| Formula | Symmetry | System | Method | Remark | Result |
|---|---|---|---|---|---|
| amorphous Al-B-Y-O-N (cation ratio Al:B:Y = 78:12:10, N/(N+O) = 0.5) | - | - | ML-r²SCAN+rVV10 | a learned potential made the glass | Young's modulus 172 GPa |
| LaGaTeO6 | P-31c | at 300 K | ML-r²SCAN | - | isotopically pure lattice thermal conductivity 6.7 W/(m K) |
| Sc2(CN2)3 | R-3c | zirconium incorporated on the scandium sublattice (Zr_Sc) | ML-HSE06 | further charges may be stable | transition level above valence band (0/-1) 3.92 eV |
| HoNi2Si2 | I4/mmm | (102) slab | ML-r²SCAN | - | adsorption energy of H by r2SCAN -0.55 eV |